compound & space group & system & theory & result \\
\hline
Lu2AuCr & Fm-3m & (110) surface plane & ML-RPBE & RPBE adsorption energy of O -2.7 eV \\
NiAl (110) in contact with Al2SiO5 (101) (andalusite type) & - & - & ML-r2SCAN+rVV10 with HSE06 band edges & φ_Bn 2.7 eV \\
Cu2ZnSiSe2S2 & C2 & - & ML-DFT-r2SCAN & static dielectric constant 10 \\
NiCO3 & Pmmn & - & ML-DFT-HSE06 & predicted bandgap energy 5.0 eV \\